Calculated results with some random noise added

| Crystal | Space group | System | Method | Remark | Result |
|---|---|---|---|---|---|
| monoclinic zirconia | - | Fᵢ–Si_Zr pair | approximate HSE06 | some electrons of Si_Zr–F_i(-3) may be the host's own; Si_Zr–F_i can rearrange into a lower defect; some electrons of Si_Zr(-2) may be the host's own; F_i can rearrange into a lower defect | Eb ((Si_Zr–Fᵢ)′′′ formed from Si_Zr′′ + Fᵢ′, > 0 is attractive) 0.38 eV |
| monoclinic hafnium oxide | P2₁/c | Liᵢ–Zr_Hf pair | approximate HSE06 | some electrons of Zr_Hf–Li_i(0) may be the host's own | Eb ((Zr_Hf–Liᵢ)× formed from Zr_Hf× + Liᵢ×, > 0 is attractive) 0.15 eV |
| fluorite calcium fluoride | - | Hᵢ–Va_Ca pair | approximate HSE06 | the host may rearrange around v_Ca(0) | Eb (neutral defects, > 0 is attractive) 6.47 eV |
| alpha-alumina | - | N_O–Ca_Al pair | approximate HSE06 | Ca_Al–N_O(+5) may not be converged; Ca_Al–N_O(+4) can rearrange into a lower defect; Ca_Al–N_O(+4) may not be converged; the host may rearrange around Ca_Al–N_O(+4) | (4+/5+) CTL above the VBM 0.4 eV |
| bixbyite In2O3 | Ia-3 | Ti on In's site next to a vacancy of In | approximate HSE06 | - | Eb (neutral defects, > 0 is attractive) 1.22 eV |
| tetragonal SrTiO3 | I4/mcm | vacancy of Ti next to interstitial H | approximate HSE06 | sensitive to the host's soft mode; the perfect host can distort, which the reference lacks; the host may rearrange around v_Ti–H_i(+1) | (3-/1+) CTL below the CBM 1.73 eV |
| 4H-silicon carbide | - | Si_C–Mg_Si pair | approximate HSE06 | - | (2-/1-) CTL below the CBM 0.61 eV |
| wurtzite zinc oxide | - | Va_Zn–Ag_Zn pair | approximate HSE06 | - | (3-/2-) CTL above the VBM 2.64 eV |
| zinc-blende gallium arsenide | F-43m | Si_As–Be_Ga pair | approximate HSE06 | - | Eb (Fermi energy at mid-gap, > 0 is attractive) -0.55 eV |
| wurtzite aluminum nitride | - | Va_N–Zr_Al pair | approximate HSE06 | - | Eb ((Zr_Al–Va_N)′ formed from Zr_Al× + Va_N′, > 0 is attractive) 3.04 eV |
| α-quartz silica | - | Mg_Si–Ga_Si pair | approximate HSE06 | the host may rearrange around Mg_Si(0) | Eb (neutral defects, > 0 is attractive) 2.45 eV |
| diamond cubic silicon | - | Niᵢ–In_Si pair | approximate HSE06 | - | (1-/0) CTL above the VBM 0.31 eV |
| hexagonal gallium nitride | - | Va_Ga–Be_Ga pair | approximate HSE06 | Be_Ga–v_Ga(-4) may not be converged; Be_Ga–v_Ga can rearrange into a lower defect | (4-/3-) CTL above the VBM 3.05 eV |
| zinc-blende aluminum arsenide | - | Hᵢ–Va_Al pair | approximate HSE06 | v_Al–H_i can rearrange into a lower defect; v_Al can rearrange into a lower defect | Eb ((Va_Al–Hᵢ)′ formed from Va_Al′′ + Hᵢ•, > 0 is attractive) 2.11 eV |
| HfZrO4 | Pc | N on O's site, an ordered alloy | approximate HSE06 | - | (2+/3+) CTL above the VBM 1.28 eV |
| BN | P63/mmc | Mn migration by the interstitial mechanism, hexagonal, charge +2, unpaired electrons: 5 | approximate HSE06 | - | migration barrier in the (0 0 1) plane 0.34 eV |
| La2O3 | P-3m1 | Br migration by the interstitial mechanism, hexagonal, charge -1 | approximate HSE06 | - | migration barrier in the (0 0 1) plane 0.74 eV |
| diamond-cubic carbon | Fd-3m | aluminum diffusing interstitially, charge state +3 | approximate HSE06 | - | migration barrier for 3D diffusion 2.06 eV |
| β-silicon nitride | P6₃/m | Va_Si–Hf_Si pair | approximate HSE06 | Hf_Si–v_Si(0) can rearrange into a lower defect; the host may rearrange around Hf_Si–v_Si(0); Hf_Si–v_Si can rearrange into a lower defect; v_Si can rearrange into a lower defect | Eb ((Hf_Si–Va_Si)× formed from Hf_Si× + Va_Si×, > 0 is attractive) 1.76 eV |
| rutile titanium dioxide | P4₂/mnm | chlorine–vacancy pair moving on the oxygen sublattice, charge state +3 | approximate HSE06 | - | migration barrier for 3D diffusion 1.73 eV |
| tetragonal germanium dioxide | - | Hᵢ–N_O pair | approximate HSE06 | - | Eb ((N_O–Hᵢ)× formed from N_O′ + Hᵢ•, > 0 is attractive) 1.88 eV |
| cubic yttrium oxide | Ia-3 | Oᵢ–Hf_Y pair | approximate HSE06 | - | (2-/1-) CTL above the VBM 5.61 eV |
| beta-Ga2O3 | C2/m | Al on Ga's site next to Mg on Ga's site | approximate HSE06 | - | Eb ((Al_Ga–Mg_Ga)′ formed from Al_Ga× + Mg_Ga′, > 0 is attractive) -0.14 eV |
| diamond-cubic Ge | Fd-3m | vacancy of Ge next to interstitial O | approximate HSE06 | - | Eb ((Va_Ge–Oᵢ)′′ formed from Va_Ge′′ + Oᵢ×, > 0 is attractive) 0.91 eV |